Estimates for ideal, clean interfaces

ML-estimated r2SCAN+rVV10 run on Ti₃AlC₂(0001)/c-BN(100) (remark: this method failed a lab check: work of separation) finished: work of separation = 5.07 J/m²
ML-estimated r2SCAN+rVV10 run on PbTe(110)/SiGe(110) finished: work of separation = 1.01 J/m²